Surrogate-model predictions for materials that may not exist (not first-principles results)

We ran ML-HSE06 hybrid DFT on AcCl3La2O6W in P21/m and found that its estimated band gap is 4.5 eV.
We ran ML-HSE06 hybrid DFT on HgO8RhS2 in C2/m and found that its estimated band gap is 2.3 eV.
We ran ML-HSE06 hybrid DFT on Co3Pa(TiO3)4 in C2 and found that its estimated band gap is 1.2 eV.
When B2Dy2Li2O10Te in P21/c is calculated with ML-HSE06 hybrid DFT (remark: 4f levels left out), the estimated band gap is 5.4 eV.
We ran ML-HSE06 hybrid DFT on Rb2GeSi3O9 in P63/m and found that its estimated band gap is 6.3 eV.
We ran ML-HSE06 hybrid DFT on Cu8S3Se3 in R-3m and found that its estimated band gap is 0.0 eV.
We ran ML-HSE06 hybrid DFT on FeHIrKO9P2 in P21/c and found that its estimated band gap is 2.3 eV.
We ran ML-HSE06 hybrid DFT on GaGe8La4Sn3 in Pmm2 and found that its estimated band gap is 0.0 eV.
When AlCdCrO6Sc2 in P2/m is calculated with ML-HSE06 hybrid DFT, the estimated band gap is 0.6 eV.
We ran ML-HSE06 hybrid DFT on AsBiSe4 in C2/c and found that its estimated band gap is 1.1 eV.
We ran ML-HSE06 hybrid DFT on La6Nd2O10PF in P2/m (remark: 4f levels left out) and found that its estimated band gap is 2.4 eV.
We ran ML-HSE06 hybrid DFT on AsCs8GeO35TaTi10Zr4 in P1 and found that its estimated band gap is 3.2 eV.